Machine-learning estimates for known or invented materials (not calculations):

[ML-r²SCAN] amorphous Hf48Al23Ta22Co7 oxynitride with 21% N (remark: a learned potential made the glass): ε(0) = 18.9
[ML-HSE] Mg5TeMo3Se3S7 (P1), N on S's site (remark: further charges may be stable): (0/-) thermodynamic transition level above the valence band edge = 0.32 eV
[ML-r²SCAN] Sc5Ti10Si2Rh4(0001) (R3m): work function = 3.27 eV
[ML-r2SCAN with HSE06's shift] amorphous Hf39Al33Nb28 oxide (remark: a learned potential made the glass; this method failed a lab check): estimated optical band gap E_g from the Tauc plot = 4.40 eV
[ML-r2SCAN+rVV10] non-crystalline Al0.49Ba0.23Ta0.22La0.06O0.267N0.892 (remark: a learned potential made the glass): ρ = 5.53 g/cm3
[ML-r2SCAN+U+rVV10] Cu3FeO3 (Pca21): rigidity modulus = 16.6 GPa
[ML-r2SCAN+rVV10] Cs2BaCdBi2 (Pmc21): heat of formation = -0.70 eV atom⁻¹
[ML-HSE06 + spin-orbit coupling] Al0.125Ga0.875As0.5625Sb0.4375–AlSb0.4375As0.5625 heterointerface on AlAs(001) (remark: this method failed a lab check): hole barrier from the first layer into the second layer = 0.40 eV
[ML-r2SCAN+rVV10] Ba(BF4)F (Pmn21), interchange of one F atom and one Ba atom, charge: 0: total energy change on exchanging the positions of two nearby atoms = 5.67 eV
[ML-r²SCAN] Lu3TaO7(011) (C2221): ionisation energy = 6.39 eV
[ML-HSE] Y3AsO7 (C2221): electronic part of the relative permittivity (ε_el) = 3.76
[ML-r²SCAN] Si2B3O7N (R32) (remark: without LO-TO splitting): highest Γ-point phonon frequency = 1529 1/cm
[ML-r²SCAN] AuSiTe (Pnma), interchange of one Au atom and one Te atom, charge: 0: total energy change on exchanging the positions of two nearby atoms = 1.33 eV
[ML-r2SCAN+rVV10 with HSE06 band edges] monolayer α-In2Se3 (tetrahedral In down) on Ag(111) (remark: this method failed a lab check): electron Schottky barrier = 0.17 eV
[ML-r²SCAN] Mn5Si2 (P41212) (remark: without LO-TO splitting): highest Γ-point phonon frequency = 390 1/cm
[an ML model of the study of a defect (r2SCAN, against HSE06's band edges, with one trapped carrier's self-interaction removed)] YGa3N4 (Ima2), Ti substituting for Y (Ti_Y) (remark: further charges may be stable): defect formation energy at mid-gap under the most favorable growth conditions = -1.40 eV
[ML-r2SCAN+rVV10] non-crystalline 92.3Bi2O3-7.7TiO2 (mol%) (remark: a learned potential made the glass): ρ = 8.24 g/cm3
[ML-r2SCAN+U] Li2HfScFeCoO8 (P3m1), T/K = 300: lattice contribution to thermal conductivity in the isotopically pure limit = 8.2 W/m-K
[ML-HSE06 + spin-orbit coupling] Si0.375Ge0.625/Si0.875Ge0.125 on Si0.65625Ge0.34375(001) (remark: this method failed a lab check): hole barrier from the first layer into the second layer = 0.42 eV
[ML-r²SCAN] Na2Cu (C2221): bulk modulus B_0 = 16.1 GPa
[ML-HSE] Zn2SnSiP4 (I-4), P vacancy (remark: further charges may be stable): (0/-) thermodynamic transition level above the valence band edge = 1.31 eV
[ML-r²SCAN] LuScGa3BiO9 (P21/m): CBM effective mass = 0.96 m₀
[ML-r²SCAN] Sr2Ru3P3(015) (Immm): surface energy = 1.18 J m-2
[ML-r²SCAN] Ba3O(TeO3)2(1-10) (P-1), from the bulk band edges: ionisation energy = 4.53 eV